ML-r²SCAN gives CeLiOTe in P4/nmm a spacing of the two lowest CBs of 0.02 eV.

ML-r²SCAN predicts that InAg2GaS4 in I-42m has a spacing of the two lowest CBs of 2.12 eV.

ML-r²SCAN predicts that CuNaCs2F8 in Immm has a spacing of the two lowest CBs of 0.30 eV.

ML-r2SCAN+rVV10 gives ordered Mg0.75Zn0.25Cl2 in R-3m a spacing of the two lowest CBs of 1.65 eV.

ML-r²SCAN predicts that Ba3ZnSiSnO8 in Cm has a spacing of the two lowest CBs of 2.01 eV.

ML-r2SCAN+rVV10 predicts that C7H7MgNS6 in C2/c has a spacing of the two lowest CBs of 0.02 eV.

ML-r2SCAN+rVV10 predicts that Cd3HfCa4Rb3Br21 in Pmm2 has a spacing of the two lowest CBs of 0.09 eV.

ML-r2SCAN+rVV10 predicts that CH8N3O4AsSe in C2/c has a spacing of the two lowest CBs of 0.09 eV.

ML-r²SCAN predicts that LaSc3S6 in P21/m has a spacing of the two lowest CBs of 0.41 eV.

ML-r²SCAN gives CaSr2Fr6H12 in P-1 a spacing of the two lowest CBs of 0.32 eV.

ML-r²SCAN predicts that Er4O4S3 in P-62m has a spacing of the two lowest CBs of 0.56 eV.

ML-r2SCAN+rVV10 gives YbRbBr3 in Pnma a spacing of the two lowest CBs of 0.48 eV.

ML-r2SCAN+rVV10 predicts that C14H24I3CoN4 in P-1 has a spacing of the two lowest CBs of 0.12 eV.

ML-r²SCAN gives H6Si4O5 in P321 a spacing of the two lowest CBs of 0.16 eV.

ML-r2SCAN+rVV10 gives MoO2F2 in Pmc21 a spacing of the two lowest CBs of 0.24 eV.

ML-r2SCAN+rVV10 gives H6C21S4Br18N4O3 in P1 a spacing of the two lowest CBs of 0.14 eV.

ML-r2SCAN+rVV10 predicts that Te2ClF in C2/c has a spacing of the two lowest CBs of 0.38 eV.

ML-r2SCAN+rVV10 gives C28H26Cl6N4Pt in P-1 a spacing of the two lowest CBs of 0.13 eV.

ML-r2SCAN+rVV10 predicts that SnGa2ZnAs4 in I-42m has a spacing of the two lowest CBs of 0.91 eV.

ML-r2SCAN+rVV10 gives RuOCl2 in Immm a spacing of the two lowest CBs of 0.18 eV.

ML-r2SCAN+rVV10 gives BaSn3S6 in P21/m a spacing of the two lowest CBs of 0.13 eV.

ML-r²SCAN gives AuZnBr5 in P-1 a spacing of the two lowest CBs of 1.09 eV.

ML-r2SCAN+rVV10 predicts that Zn2GaSbO12H12 in P-3 has a spacing of the two lowest CBs of 2.54 eV.

ML-r2SCAN+rVV10 predicts that Ca2NAt in R-3m has a spacing of the two lowest CBs of 1.80 eV.

ML-r2SCAN+rVV10 predicts that C28H34N8O4S2 in P-1 has a spacing of the two lowest CBs of 0.20 eV.

ML-r²SCAN gives La3SiN3S2 in R-3 a spacing of the two lowest CBs of 0.13 eV.

ML-r²SCAN predicts that CdTiO3 in R3 has a spacing of the two lowest CBs of 0.14 eV.

ML-r2SCAN+rVV10 gives AuRb4Br3 in Cmmm a spacing of the two lowest CBs of 0.55 eV.

ML-r²SCAN gives LuRaO2F in P21/m a spacing of the two lowest CBs of 1.15 eV.

ML-r²SCAN predicts that ordered FrAlSi0.5Ge1.5O6 in C2/c has a spacing of the two lowest CBs of 1.57 eV.

ML-r2SCAN+rVV10 predicts that Sn6GaInCd3Cl22 in Pnma has a spacing of the two lowest CBs of 0.01 eV.

ML-r2SCAN+rVV10 gives ordered HfTe0.5SeS0.5 in Cc a spacing of the two lowest CBs of 0.07 eV.